Machine-learning estimates, not calculations

When a Br substitutional paired with Na in an interstitial position (Br(Si)–Na(i)) in diamond cubic Si (Fd-3m) is calculated with surrogate HSE06 (remark: shallow levels aren't counted), the trap level Et − Ev (2+/+) is 0.52 eV.

When Te replacing O paired with a missing O atom (Te(O)–V(O)) in baddeleyite-type HfO2 is calculated with ML-HSE06, the binding energy (isolated defects minus complex) for EF = Ev + Eg/2 is 1.82 eV.

We ran ML-HSE06 on Cr in an interstitial position paired with Cu in an interstitial position (Cr(i)–Cu(i)) in c-In2O3 and found that its binding energy (isolated defects minus complex) for (Cr(i)–Cu(i))•• formed from Cr(i)• + Cu(i)• is 0.06 eV.

We ran ML-predicted HSE06 on Lu replacing Al paired with H in an interstitial position (Lu(Al)–H(i)) in w-AlN and found that its binding energy (isolated defects minus complex) for (Lu(Al)–H(i))• formed from Lu(Al)× + H(i)• is 0.64 eV.

When Ca replacing Si paired with Sc replacing Si (Ca(Si)–Sc(Si)) in alpha-quartz SiO2 (P3221) is calculated with estimated HSE06, the binding energy (isolated defects minus complex) for EF = Ev + Eg/2 is -1 eV.

We ran ML-estimated HSE06 on C on O's site next to Ta on Ga's site in β-Ga2O3 (C2/m) (remark: shallow levels aren't counted) and found that its trap level Et − Ev (2+/0) is 2.65 eV.

When S migration by the interstitial mechanism in ZnSe (F-43m) (zinc-blende, charge 0) is calculated with estimated r²SCAN, the migration barrier is 0.78 eV.

When N on O's site next to interstitial Fe in α-SnO (P4/nmm) is calculated with ML-estimated HSE06, the binding energy (isolated defects minus complex) for (N(O)–Fe(i))• formed from N(O)′ + Fe(i)•• is 0.94 eV.

We ran surrogate HSE06 on Na replacing B paired with Ti replacing B (Na(B)–Ti(B)) in BN (F-43m) and found that its binding energy (isolated defects minus complex) for n-type limit, EF = Ec is -0.02 eV.

We ran estimated r²SCAN on Sb hopping between interstitial positions in rhombohedral YOF (R-3m) (singly negative) and found that its migration barrier is 1.14 eV.

We ran ML-predicted HSE06 on C on O's site next to interstitial Cu in α-Al2O3 (R-3c) and found that its binding energy (isolated defects minus complex) for (C(O)–Cu(i))•••• formed from C(O)•• + Cu(i)•• is -0.37 eV.

When Y on Zr's site next to interstitial Cr in monoclinic ZrO2 (P21/c) is calculated with ML-predicted HSE06, the binding energy (isolated defects minus complex) for EF = Ev + Eg/2 is 0.64 eV.

We ran estimated HSE06 on a Fe substitutional paired with O in an interstitial position (Fe(C)–O(i)) in diamond (C) and found that its binding energy (isolated defects minus complex) for neutral defects is 2.27 eV.

When Ga replacing O paired with Cu in an interstitial position (Ga(O)–Cu(i)) in ordered Hf0.5Zr0.5O2 (Pc) (an ordered alloy) is calculated with ML-estimated HSE06 (remark: shallow levels aren't counted), the trap depth Ec − Et (7+/6+) is 4.25 eV.

When Ge on Ga's site next to interstitial Mn in wurtzite GaN (P63mc) is calculated with estimated HSE06 (remark: shallow levels aren't counted), the trap level Et − Ev (4+/3+) is 0.05 eV.

We ran ML-estimated HSE06 on Sr on Zn's site next to Ta on Zn's site in wurtzite ZnO (P63mc) and found that its binding energy (isolated defects minus complex) for neutral defects is 0.09 eV.